crystal, symmetry, system, theory, remark, result
ordered Ga0.25Al0.75N, No. 215, point defect Sn_Ga, ML-r²SCAN with HSE06 band edges, further charges may be stable, (+/0) level relative to the valence band maximum 4.35 eV
melt-quenched amorphous Y0.05Sb0.28Te0.67, -, -, ML-r²SCAN+rVV10, a learned potential made the glass, Young's modulus of elasticity 21.5 GPa
Sc2MoB4N, R-3m, -, ML-DFT (PBEsol), -, G 208 GPa
(10-10)-oriented Nb4TiSe8 surface, No. 194, -, ML-r2SCAN meta-GGA, -, specific surface energy 0.92 J m-2
CuAl(10-1) on top of GeSb2Te4(0001), -, -, ML-r²SCAN+rVV10 with HSE06 band edges, this method failed a lab check, n-SBH -0.11 eV
melt-quenched amorphous Y0.47Ti0.48Si0.05O1.765, -, -, ML-r2SCAN meta-GGA, a learned potential made the glass, predicted electronic band gap taking tail states into account 3.30 eV
melt-quenched amorphous Ge0.29Te0.41Se0.3, -, -, an ML model of a learned potential, -, mass density ρm 4.78 g/cm³
LaPdAu11, C2/m, -, ML-r2SCAN meta-GGA, -, formation energy -0.27 eV per atom